None of the values below was calculated or measured; each is a machine-learned estimate of what the named method would yield. Some random noise has been added.

For the Al<sub>3</sub>Sc (111)-on-C54-structured TiSi<sub>2</sub> (111) interface carrying 0.85 ML of F (remark: not checked against measurements), the relaxed film-substrate work of separation at the ML-predicted r²SCAN level of theory is 0.28 J/m².
Question: For a La–Co defect pair (La_Al–Co_Al) in θ-Al2O3, what is the complex binding energy (energy cost of separating the pair) for neutral defects in ML-predicted HSE06? Answer: 0.41 eV.
According to ML-predicted HSE06, the pair binding strength (energy by which the neutral pair lies below its separate neutral constituents) for a single Zr adatom adjacent to P occupying one Mo site in 1L-MoTe<sub>2</sub> equals about 4.00 eV.
For the pairing energy (neutral defects, positive means attraction) for a pair made of a C atom occupying a F lattice site and an Al interstitial defect (C_F–Al_i) in calcium fluoride (CaF2) (Fm-3m, no. 225), the ML-predicted HSE06 value is 4.3 eV.
ML-predicted HSE06 predicts the pairing energy for neutral pair from neutral constituents (> 0 is attractive) for the Bᵢ–Sᵢ complex in Ge (germanium) to be about 1.7 eV.
ML-predicted HSE06 | a single Fe interstitial trapped by a monovacancy with one P substituted in its first shell in diamond-cubic Ge (Fd-3m) | interstitial binding energy (relative to the existing neutral cluster and a distant neutral interstitial, positive if bound) | 3.7 eV
Note on interstitial Co next to interstitial Zr in alpha-quartz GeO2 (P3121): pairing energy (neutral pair from neutral constituents, positive if bound) with ML-predicted HSE06 is 0.47 eV.
Note on the Mo_i defect at the PtGe/Si (111) interface (remark: an idealized interface): bulk-to-interface segregation energy with ML-predicted r²SCAN is -1.76 eV.
Next is P on Ge's site next to Pt on Ge's site in diamond-cubic Ge (Fd-3m), where ML-predicted HSE06 puts the binding energy Eb (isolated defects minus complex) for neutral pair from neutral constituents at 1.9 eV.
The short answer is that the ML-predicted HSE06 association energy (energy cost of separating the pair) for neutral defects for a Pt_Ge-Zr_i pair in diamond-cubic germanium (Fd-3m, No. 227) is 2.0 eV.
